Learned estimates of DFT results for possibly hypothetical materials (not calculations):

Compound, Symmetry, Method, Elastic constant C66 [GPa]
Ca5P2O2, #69, ML-r2SCAN+rVV10, 29.9
BiMnS3, #62, ML-r2SCAN+U, 24.4
Y3Se, P42/n, ML-r2SCAN+rVV10, 36.0
Ir2PdZn3, #79, ML-r2SCAN, 74.0
Ba3Sn2Pd2, #71, ML-r2SCAN, 12.4
VAgAs4, #47, ML-r2SCAN, 49.4
YMg2Rh2Au3, #11, ML-r2SCAN, 51.5
SrScInGa, P4mm, ML-r2SCAN, 47.3
Li2MnGaSe4, #121, ML-r2SCAN, 19.1
Ba2SnAs2, Fdd2, ML-r2SCAN+rVV10, 20.1
TiNb3B4, #25, ML-r2SCAN, 238.6
Mn3Nb4PtRh7, #59, ML-r2SCAN, 87.9
Hf3Sc2Tl3, #131, ML-r2SCAN, 50.0
TmWC2, #62, ML-r2SCAN, 136.6
MgIn2Ag, #139, ML-r2SCAN, 15.1
LaNb2Zn4, #139, ML-r2SCAN, 73.9